{"formula": "crystalline Cr3AlN4 on amorphous Al2O3", "xc": "ML-r2SCAN", "remark": "a learned potential made the glass; this method failed a lab check", "metal gate effective work function [eV]": 3.7}
{"formula": "1L-GaTe on a Co(0001) electrode", "xc": "ML-r2SCAN+rVV10", "Wad (unrelaxed) [J/m²]": 1.0}
{"formula": "Cu2ThGa", "sg": "Imm2", "xc": "ML-r2SCAN", "formation enthalpy [eV per atom]": -0.3}
{"formula": "Ba2SbPdO6", "sg": "R-3, No. 148", "xc": "ML-r2SCAN+rVV10", "shear modulus of elasticity [GPa]": 54}
{"formula": "C10H17NO", "sg": "P-1, No. 2", "xc": "ML-r2SCAN", "hole effective mass mh* [m0]": 10}
{"formula": "1L-PbI2 on a Pb(111) electrode", "xc": "ML-r2SCAN+rVV10 with HSE06 band edges", "remark": "this method failed a lab check", "Ec − EF at the interface [eV]": -0.3}
{"formula": "amorphous As59Se22Te10S9", "xc": "ML-r2SCAN+rVV10", "remark": "a learned potential made the glass", "per-atom formation energy [eV per atom]": 0.0}
{"formula": "Pd7AgU2Na4Se9", "sg": "P4/mmm, No. 123", "xc": "ML-r2SCAN", "shear modulus of elasticity [GPa]": 21}